Learned estimates of DFT results:

ML-r2SCAN meta-GGA run on orthorhombic Co1 Hf2 N3 Ni7 (Pca2_1) finished: resistivity times mean free path = 26.6 ×10⁻¹⁶ Ω m²
ML-r2SCAN meta-GGA run on monoclinic Cr1 Pt1 Rh4 (C2/m) finished: resistivity times mean free path = 7.5 ×10⁻¹⁶ Ω m²
ML-r2SCAN meta-GGA run on tetragonal Fe2 Pd1 Rh9 (P4/mmm) finished: resistivity times mean free path = 8.9 ×10⁻¹⁶ Ω m²
ML-r2SCAN meta-GGA run on Hf2GaB2 (Cmmm) finished: resistivity times mean free path = 16.3 ×10⁻¹⁶ Ω m²
ML-r2SCAN meta-GGA run on monoclinic Ge4 La2 Ni1 Rh1 (Cm) finished: resistivity times mean free path = 18.5 ×10⁻¹⁶ Ω m²
ML-r2SCAN meta-GGA run on rhombohedral C28 Cu1 Ti32 (R32) finished: resistivity times mean free path = 28.8 ×10⁻¹⁶ Ω m²
ML-r2SCAN meta-GGA run on orthorhombic Cu5 N1 Pt6 (Immm) finished: resistivity times mean free path = 13.0 ×10⁻¹⁶ Ω m²
ML-r2SCAN meta-GGA run on orthorhombic Nb1 Pt2 V1 (Cmmm) finished: resistivity times mean free path = 11.2 ×10⁻¹⁶ Ω m²
ML-r2SCAN meta-GGA run on orthorhombic Al4 Be2 Co1 (Cmcm) finished: resistivity times mean free path = 17.3 ×10⁻¹⁶ Ω m²
ML-r2SCAN meta-GGA run on monoclinic Hf1 P4 Sr2 Zr1 (P2/m) finished: resistivity times mean free path = 96 ×10⁻¹⁶ Ω m²
ML-r2SCAN meta-GGA run on tetragonal As1 Ti2 (P4/nmm) finished: resistivity times mean free path = 16.5 ×10⁻¹⁶ Ω m²
ML-r2SCAN meta-GGA run on BaRh2InGe (P4/nmm) finished: resistivity times mean free path = 18.8 ×10⁻¹⁶ Ω m²
ML-r2SCAN meta-GGA run on MgNi5Al6 (Cmmm) finished: resistivity times mean free path = 11.7 ×10⁻¹⁶ Ω m²
ML-r2SCAN+rVV10 run on monoclinic Ce1 Rb2 S6 Th2 (C2/m) finished: resistivity times mean free path = 206 ×10⁻¹⁶ Ω m²
ML-r2SCAN meta-GGA run on rhombohedral Hf1 Sb3 V8 (R3m) finished: resistivity times mean free path = 20.1 ×10⁻¹⁶ Ω m²
ML-r2SCAN meta-GGA run on LiCo4Ge3 (Im-3m) finished: resistivity times mean free path = 15.6 ×10⁻¹⁶ Ω m²
ML-r2SCAN meta-GGA run on tetragonal Rh2 Sc1 Si3 (I4/mmm) finished: resistivity times mean free path = 19.4 ×10⁻¹⁶ Ω m²
ML-r2SCAN meta-GGA run on orthorhombic Ca1 Cu1 Si3 Sr1 (Fmmm) finished: resistivity times mean free path = 68 ×10⁻¹⁶ Ω m²
ML-r2SCAN meta-GGA run on tetragonal Ge2 Ir3 Si1 Tm2 Y1 (P-42m) finished: resistivity times mean free path = 18.8 ×10⁻¹⁶ Ω m²
ML-r2SCAN meta-GGA run on Y2Pt3Ge (Fmmm) finished: resistivity times mean free path = 26.4 ×10⁻¹⁶ Ω m²
ML-r2SCAN meta-GGA run on tetragonal Cu3 Ge2 Ni8 Pt3 (I4/mmm) finished: resistivity times mean free path = 12.5 ×10⁻¹⁶ Ω m²
ML-r2SCAN+rVV10 run on tetragonal Ge1 S6 Se1 Ta1 (P-4m2) finished: resistivity times mean free path = 46.6 ×10⁻¹⁶ Ω m²
ML-r2SCAN meta-GGA run on Ta6O13 (C2/m) finished: resistivity times mean free path = 43.9 ×10⁻¹⁶ Ω m²
ML-r2SCAN meta-GGA run on trigonal As2 Hf3 P2 Ti1 (P3m1) finished: resistivity times mean free path = 30.1 ×10⁻¹⁶ Ω m²
ML-r2SCAN+rVV10 run on monoclinic Ca1 Pb1 Se4 Y2 (P2/m) finished: resistivity times mean free path = 28.2 ×10⁻¹⁶ Ω m²
ML-r2SCAN meta-GGA run on monoclinic Ge1 Pt4 Zr3 (Pm) finished: resistivity times mean free path = 19.4 ×10⁻¹⁶ Ω m²
ML-r2SCAN meta-GGA run on tetragonal Ge6 Rh1 (P4/mmm) finished: resistivity times mean free path = 15.2 ×10⁻¹⁶ Ω m²
ML-r2SCAN+rVV10 run on La6As2PSe3 (C2/m) finished: resistivity times mean free path = 23.3 ×10⁻¹⁶ Ω m²
ML-r2SCAN meta-GGA run on tetragonal Ce3 Si2 (P4/mbm) finished: resistivity times mean free path = 35.6 ×10⁻¹⁶ Ω m²
ML-r2SCAN meta-GGA run on tetragonal Al2 Nb1 Rh3 (I422) finished: resistivity times mean free path = 18.5 ×10⁻¹⁶ Ω m²
ML-r2SCAN+rVV10 run on monoclinic B1 C1 Gd2 (C2/m) finished: resistivity times mean free path = 31.5 ×10⁻¹⁶ Ω m²
ML-r2SCAN meta-GGA run on tetragonal Al1 Ge1 Pt5 (P4/mmm) finished: resistivity times mean free path = 14.9 ×10⁻¹⁶ Ω m²